Estimates for ideal, clean interfaces

## Fddd TiGe2(010) on P63/mmc MgMoN2(0001)
estimated r2SCAN+rVV10 results
remark: this method failed a lab check: work of separation
work of separation W_sep: 1.7 J/m^2

## Cmcm CaSO4(100) on P42/nmc HfO2(101)
estimated r2SCAN+rVV10 results
work of separation W_sep: 1.1 J/m^2

## NaH(100) [Fm-3m] covered by ZrO2(001) [P4_2/nmc]
estimated r2SCAN+rVV10 results
work of separation W_sep: 0.53 J/m^2

## LaInO3(100) [Pnma] covered by LaCu2(10-10) [P6/mmm]
estimated r2SCAN+rVV10 results
remark: this method failed a lab check: work of separation
work of separation W_sep: 2.19 J/m^2

## SrS(100) [Fm-3m] covered by BaSnO3(100) [Pm-3m]
estimated r2SCAN+rVV10 results
work of separation W_sep: 2.33 J/m^2

## YOF(0001) [R-3m] covered by KSmS2(0001) [R-3m]
estimated r2SCAN+rVV10 results
work of separation W_sep: 0.19 J/m^2

## ZrB12(100) [Fm-3m] covered by Cu(100) [Fm-3m]
estimated r2SCAN+rVV10 results
work of separation W_sep: 3.51 J/m^2

## CdAs2(100) [I4_122] covered by In4Sn3O12(001) [P-1]
estimated r2SCAN+rVV10 results
work of separation W_sep: 1.09 J/m^2

## P-3m1 HfTe2(0001) on Pm-3m BaMoO3(100)
estimated r2SCAN+rVV10 results
work of separation W_sep: 0.91 J/m^2

## LaSeF(10-10) [P6_3/mmc] covered by PrCd(110) [Pm-3m]
estimated r2SCAN+rVV10 results
remark: this method failed a lab check: work of separation
work of separation W_sep: 0.92 J/m^2

## Fm-3m Rh2P(100) on P-6m2 WN(10-10)
estimated r2SCAN+rVV10 results
work of separation W_sep: 3.09 J/m^2

## SrTiO3(100) [Pm-3m] covered by VTc(110) [Pm-3m]
estimated r2SCAN+rVV10 results
remark: this method failed a lab check: work of separation
work of separation W_sep: 2.24 J/m^2

## CdGeAs2(100) [I-42d] covered by Ba2Nb5O9(001) [P4/mmm]
estimated r2SCAN+rVV10 results
remark: this method failed a lab check: work of separation
work of separation W_sep: 1.26 J/m^2

## SrGd2O4(001) [Pnma] covered by Ta5N6(10-10) [P6_3/mcm]
estimated r2SCAN+rVV10 results
remark: this method failed a lab check: work of separation
work of separation W_sep: 2 J/m^2

## BaMoO3(100) [Pm-3m] covered by TiIr3(110) [Pm-3m]
estimated r2SCAN+rVV10 results
work of separation W_sep: 3.11 J/m^2

## KBrO3(11-20) [R3m] covered by Sr3V2O8(01-12) [R-3m]
estimated r2SCAN+rVV10 results
work of separation W_sep: 0.61 J/m^2

## PdGa(100) [P2_13] covered by Co2FeAl(100) [Fm-3m]
estimated r2SCAN+rVV10 results
work of separation W_sep: 3.18 J/m^2

## Li3Sb(110) [Fm-3m] covered by InS(100) [Pnnm]
estimated r2SCAN+rVV10 results
work of separation W_sep: 0.84 J/m^2

## BiOF(001) [P4/nmm] covered by Ba3SnO(110) [Pm-3m]
estimated r2SCAN+rVV10 results
remark: this method failed a lab check: work of separation
work of separation W_sep: 0.62 J/m^2

## R-3m HgIn(10-14) on Fd-3m LaMg2(111)
estimated r2SCAN+rVV10 results
work of separation W_sep: 2.27 J/m^2

## TbPO4(110) [I4_1/amd] covered by Sc2C(0001) [P-3m1]
estimated r2SCAN+rVV10 results
remark: this method failed a lab check: work of separation
work of separation W_sep: 2.05 J/m^2

## Bi2O2Se(101) [I4/mmm] covered by MgS(100) [Fm-3m]
estimated r2SCAN+rVV10 results
work of separation W_sep: 0.39 J/m^2

## Be(0001)/KMgF3(110) (cubic perovskite structure) interface
estimated r2SCAN+rVV10 results
remark: this method failed a lab check: a work of adhesion's change between two substrates
work of separation W_sep: 0.55 J/m^2

## I-42d CdGeAs2(100) on P4/nmm LaOBr(001)
estimated r2SCAN+rVV10 results
work of separation W_sep: 0.33 J/m^2